Estimated by a model fitted to DFT

When the Ta4N5 (001)/Ti3AlC (100) interface is calculated with estimated r²SCAN+rVV10, the work of separation is 3.5 J/m².
When C2/m TaSb2(10-1) on I4/mcm SrS2(100) is calculated with estimated r²SCAN+rVV10 (remark: this method failed a lab check: work of separation), the work of separation is 0.6 J/m².
We ran estimated r²SCAN+rVV10 on the FeP2 (001)/RbYS2 (10-14) interface and found that its work of separation is 0.7 J/m².
We ran estimated r²SCAN+rVV10 on the Fe2O3 (10-11)/HoN (100) interface and found that its work of separation is 1.9 J/m².
We ran estimated r²SCAN+rVV10 on the Ta6S (10-1)/CoSn2 (101) interface and found that its work of separation is 2.8 J/m².
We ran estimated r²SCAN+rVV10 on the Li3Sb (110)/AgAlTe2 (101) interface and found that its work of separation is 0.6 J/m².
We ran estimated r²SCAN+rVV10 on the TiGe2 (111)/YCuS2 (100) interface (remark: this method failed a lab check: work of separation) and found that its work of separation is 0.6 J/m².
When the Na (110)/Sr3GeO (100) interface is calculated with estimated r²SCAN+rVV10 (remark: this method failed a lab check: work of separation), the work of separation is 0.4 J/m².